Surrogate-model predictions

[ML-hybrid DFT (HSE06)] 4H-SiC, phosphorus–bromine defect pair (P_C–Br_Si) (remark: shallow levels aren't counted): (1+/0) level's depth below the conduction band minimum = 1.15 eV